Every entry in this file is a machine-learned estimate of what the listed functional would return, not a calculated or measured result. Some random noise has been added.

Based on estimated HSE06 hybrid DFT, the complex binding energy (sum of the two neutral formation energies minus that of the neutral pair) for a pair of adjacent defects in ML MoTe₂ comprising cadmium substituting for Te and the Co_Te substitutional defect is estimated at 1.32 eV.
The estimated r2SCAN+rVV10 data give the work of adhesion (energy per area to part the interface into relaxed surfaces, leaving the impurity where the energy is lower) for the interface between Re(0001) and AlN(112̄0) containing fluorine at a coverage of 0.31 ML (remark: this method failed its lab check) as 2.29 J m-2.
In the estimated r2SCAN+rVV10 description of the W(110)/NbN(110) interface after the addition of 8.5 chromium atoms per square nanometre (remark: this method has passed no lab check, and failed one on pairs that react), the relaxed work of separation (impurity left on the energetically preferred surface) is 5.69 J m-2.
Density functional theory with estimated HSE06 hybrid DFT puts the binding energy of the complex (neutral pair from neutral constituents, positive means attraction) for the (H_O + Nᵢ) complex in hafnon (hafnium orthosilicate) at about 5.08 eV.
The estimated r2SCAN+rVV10 data give the interfacial work of separation (both surfaces relaxed, impurity retained by the one that binds it more strongly) for W₂B(101) covered first with boron at a dose of 1.0e15 cm^-2 and then with Au(001) (remark: this method has passed no lab check, and failed one on pairs that react) as 2.7 J m-2.
With exchange and correlation described by estimated r2SCAN meta-GGA, the segregation energy (dopant energy at the best interface site minus that inside the semiconductor) for one boron atom in an interstitial position at the buried interface of Zr₀.₉Al₀.₁O₁.₉₅-covered Si(001) (remark: an idealized interface; a learned potential made the glass) is -2.6 eV.
Turning to Bi(0001)/tungsten carbide-structured TaN(101̄0) with hydrogen at 9.9 atoms per nm² between film and substrate (remark: not checked against measurements), the estimated r2SCAN meta-GGA interfacial work of separation amounts to about 0.1 J m-2.
Within estimated r2SCAN+rVV10, the work of adhesion (energy per area to part the interface into relaxed surfaces, leaving the impurity where the energy is lower) for a layer of Pt(111) on a substrate of PtCoO₂(011̄2) with an amount of sulfur equivalent to 0.80 ML sandwiched between them (remark: this method has passed no lab check, and failed one on pairs that react) comes to 1.4 J m-2.
For the binding energy (positive if they attract) (between neutral defects) for the Si_N–W_i center in wurtzite gallium nitride (P63mc), the estimated HSE06 hybrid DFT value is 4.2 eV.
